Surrogate-model predictions

With surrogate r²SCAN+rVV10, we obtain for P6/mmm BaAg5(11-21) on Pbca ZnAs(100) (remark: this method failed a lab check: work of separation) an ideal work of separation of 1.31 J m⁻².